Surrogate-model predictions

Within ML-predicted HSE06 hybrid DFT, In migration by the interstitial mechanism in HfO2 (space group P21/c) (monoclinic, charge +1) is found to have a migration barrier of 2.22 eV.
Within ML-estimated HSE06 hybrid DFT, Ca on Zr's site next to W on Zr's site in monoclinic ZrO2 (space group P21/c) (remark: shallow levels aren't counted) is found to have a (3+/2+) level's depth below the conduction band minimum of 5 eV.
The B-Ni pair (B_C–Ni_i) in β-silicon carbide was studied in ML-HSE06 hybrid DFT, where its complex binding energy ((B_C–Ni_i)^{+} from B_C^{0} + Ni_i^{+}, positive means attraction) equals 1.57 eV.
Within ML-predicted HSE06 hybrid DFT, interstitial Bi diffusion in corundum alumina (space group R-3c) (q = +5) is found to have a migration barrier of 4.51 eV.
The Cd-N pair (Cd_Ga–N_i) in wurtzite gallium nitride was studied in ML-predicted HSE06 hybrid DFT, where its complex binding energy (Fermi energy at the valence band edge, positive means attraction) equals 1.76 eV.